Ac3LaCrSe2O5 (space group P1, no. 1) by ML-r2SCAN meta-GGA → average linear thermal expansion coefficient at 300 K 10.2 ×10⁻⁶ K⁻¹
ZrN(100) (Fm-3m) contact on PbTiO3(100) (P4mm) by ML-r2SCAN+rVV10 with HSE06 band edges (remark: this method failed a lab check) → Schottky barrier height for electrons 0.14 eV